* SrGa2Ti2O8 in P21/c: ML-DFT (r2SCAN) mean electron mass 5.4 electron masses
* Co<sub>4</sub>CTe<sub>7</sub>(0001) surface in P3m1, #156: ML-RPBE adsorption energy of CO by RPBE -0.28 eV
* Cr<sub>3</sub>GaMn<sub>2</sub>Se<sub>8</sub> in R-3m, #166: ML-hybrid DFT (HSE06) energy of formation -0.89 eV per atom
* Ta<sub>22</sub>S<sub>78</sub> glass: ML-r2SCAN+rVV10 (remark: a learned potential made the glass) density 4.49 g/cm³
* K4ZnBi2 in R-3m: ML-r2SCAN+rVV10 mean electron mass 0.194 electron masses
* ZnFe<sub>4</sub>Ta in F-43m, #216: ML-DFT (r2SCAN) shear modulus 88 GPa
* ScCsS<sub>2</sub> in R-3m, #166: ML-hybrid DFT (HSE06) estimated band gap 2.60 eV
* Ba<sub>3</sub>NiP<sub>7</sub>Pt<sub>2</sub> in I4/mmm, #139, V<sub>Ba</sub><sup>0</sup> center, Ba-rich conditions: ML-DFT (r2SCAN) defect formation energy 4.23 eV
* SrGe on ZnS(001): ML-r2SCAN with HSE06 band edges (remark: this method failed a lab check) electron barrier 0.75 eV
* 1L MoS<sub>2</sub> on a NbSe<sub>2</sub> electrode: ML-r2SCAN+rVV10 unrelaxed work of separation 0.30 J/m²
* RuNaO<sub>3</sub>(001) surface in Imma, #74: ML-DFT (r2SCAN) work function 5.35 eV
* Sc2S3 in P-1, Mg on Sc's site, in the growth that favours it most: ML-r2SCAN with HSE06 band edges (remark: further charges may be stable) formation energy with Fermi level in mid gap 0.33 eV
* ZnO(11-20) [P6<sub>3</sub>mc]/CuScO<sub>2</sub>(11-20) [P6<sub>3</sub>/mmc]: ML-r2SCAN+rVV10 with HSE06 band edges valence offset (film less substrate) -1.17 eV
* PbTiO<sub>3</sub>/Ba<sub>x</sub>Sr<sub>1−x</sub>HfO<sub>3</sub> (x = 0.5) interface on Ba<sub>0.5</sub>Sr<sub>0.5</sub>HfO<sub>3</sub>(001): an ML model of a dielectric-dependent hybrid + SOC (remark: this method failed a lab check) electron barrier from the first layer into the second 2.35 eV
* Al<sub>0.875</sub>Ga<sub>0.125</sub>P<sub>0.5625</sub>Sb<sub>0.4375</sub>/Si<sub>1−x</sub>Ge<sub>x</sub> (x = 0.78125) interface on Ge(001): ML-HSE06 + SOC (remark: this method failed a lab check) electron barrier from the first layer into the second 0.07 eV
* polar orthorhombic hafnia-type ZrO<sub>2</sub>(210) with a Bi(0001) overlayer: ML-r2SCAN+rVV10 with HSE06 band edges electron barrier 2.22 eV
* YSe(100) [Fm-3m] on a CuGaS<sub>2</sub>(101) [I-42d] substrate: ML-r2SCAN+rVV10 (remark: this method failed a lab check) work of separation 1.13 J/m²
* In<sub>0.1875</sub>Al<sub>0.125</sub>Ga<sub>0.6875</sub>As<sub>0.375</sub>P<sub>0.625</sub>/In<sub>x</sub>Ga<sub>1−x</sub>P (x = 0.8125) interface on GaAs(001): ML-HSE06 + SOC (remark: this method failed a lab check) electron barrier from the first layer into the second -0.36 eV
* amorphous Si51Y26Ta21Sc2 oxynitride with 30% N: ML-DFT (r2SCAN) (remark: a learned potential made the glass) formation energy -2.55 eV/atom
* P4/mbm V3B2(100) on I41/amd TaBO4(110): ML-r2SCAN+rVV10 (remark: this method failed a lab check) work of separation 2.65 J/m²
* Fm-3m AgBr(100) on F-43m CuCl(110): ML-r2SCAN+rVV10 with HSE06 band edges valence offset (film less substrate) -0.39 eV
* GaCuSeS in Cc, #9: ML-r2SCAN+rVV10 bulk modulus 81 GPa
* SrNb2N4 in P21: ML-hybrid DFT (HSE06) energy of formation -1.06 eV per atom
* AgKRbSb in P2<sub>1</sub>/m, #11: ML-r2SCAN+rVV10 estimated band gap 1.45 eV
* glassy Fe<sub>39</sub>P<sub>26</sub>Co<sub>35</sub>: ML-DFT (r2SCAN) (remark: a learned potential made the glass) density 7.38 g/cm³
* YGe3N3 in P-31m: ML-r2SCANh energy of formation -0.42 eV per atom
* Ba3P2Se8 in P21/c, Br on Se's site: ML-r2SCAN+rVV10 with HSE06 band edges (remark: further charges may be stable) transition level above valence band (0/-1) 1.17 eV
* Pd2As on ZnO(0001): ML-r2SCAN with HSE06 band edges (remark: this method failed a lab check) electron barrier 0.02 eV
* Ir2Si on β-Ga2O3(100): ML-r2SCAN with HSE06 band edges (remark: this method failed a lab check) electron barrier 0.54 eV
* Ti2SiSb3 in P4mm: ML-PBEsol + SOC resistivity at 300 K 29.6 μΩ cm
* (01-13)-oriented HoNb₃C₄ surface in P-3m1, no. 164: ML-DFT (PBEsol) work function 3.51 eV
* Th<sub>6</sub>Sc<sub>3</sub>N<sub>8</sub> in P-31m, #162: ML-r2SCAN, quasi-harmonic to first order mean linear thermal expansion at 300 K by r2SCAN 7.4 10⁻⁶/K